Estimates for ideal, clean interfaces

Compound  Functional  Remark  Ideal work of separation [J/m^2]
TiSe(10-10) grown on YPtSb(100)  surrogate r2SCAN+rVV10  this method failed a lab check: work of separation  1.64
Tc(10-10) grown on Ru$_4$Si$_3$(001)  surrogate r2SCAN+rVV10  -  4.35
ZnCr$_2$O$_4$(100) grown on monoclinic Al$_2$O$_3$(100)  surrogate r2SCAN+rVV10  -  1.22
DyH$_2$(111) grown on Ti$_2$C(111)  surrogate r2SCAN+rVV10  -  2.94
LiPb(10-11) grown on TaRu(110)  surrogate r2SCAN+rVV10  -  2.4
Ru(0001) grown on Co$_2$Si(001)  surrogate r2SCAN+rVV10  -  4.8
Fd-3m Si(100) on Fm-3m KH(100)  surrogate r2SCAN+rVV10  -  1.32
tetragonal BaTiO$_3$(100) grown on CaZrO$_3$(010)  surrogate r2SCAN+rVV10  -  2.94
Ta$_5$Si$_3$(101) grown on HfO$_2$(011) [Pbca]  surrogate r2SCAN+rVV10  this method failed a lab check: work of separation  2.35
Ta(110) deposited on Mo$_2$N(101)  surrogate r2SCAN+rVV10  this method has passed no lab check, and failed one on pairs that react  4.94
Sc$_5$Ge$_3$(0001) grown on PtTe(0001)  surrogate r2SCAN+rVV10  -  1.84
PbS(110) grown on ScAlN$_2$(010) [wurtzite (10-10)]  surrogate r2SCAN+rVV10  -  1.39
TiS$_2$(0001) grown on ZnGeO$_3$(0001)  surrogate r2SCAN+rVV10  -  0.47
Sc$_2$C(0001) grown on IrGe$_4$(10-11)  surrogate r2SCAN+rVV10  -  2.9
ZrTe(10-10) grown on FeSi$_2$(201)  surrogate r2SCAN+rVV10  this method failed a lab check: work of separation  0.91
P-3m1 HfS2(0001) on P-3m1 CaI2(0001)  surrogate r2SCAN+rVV10  -  0.19
Pd(111) deposited on SrHfO$_3$(001)  surrogate r2SCAN+rVV10  this method failed a lab check: a work of adhesion's change between two substrates  1.41
CaGa$_2$As$_2$(11-20) grown on Ca$_4$Bi$_2$O(001)  surrogate r2SCAN+rVV10  -  0.6
NbP(001) grown on Sr$_4$P$_2$O(110)  surrogate r2SCAN+rVV10  this method failed a lab check: work of separation  1.23
VIr$_3$(100) grown on TiIr$_3$(110)  surrogate r2SCAN+rVV10  -  6.01
WP$_2$(010) grown on Si(100)  surrogate r2SCAN+rVV10  this method failed a lab check: work of separation  1.49
Cu(001) deposited on NiSi(210)  surrogate r2SCAN+rVV10  this method has passed no lab check, and failed one on pairs that react  3.04
CoB(210) grown on CaP(10-10)  surrogate r2SCAN+rVV10  this method failed a lab check: work of separation  2.14
Zn(10-10) grown on RuO$_2$(101)  surrogate r2SCAN+rVV10  -  1.57